# Surrogate-model predictions

| compound | method | interface energy [J/m²] |
|---|---|---|
| Ti$_{2}$Cu$_{3}$/GaN(0001) Schottky junction | ML-DFT (r2SCAN) | -0.3 |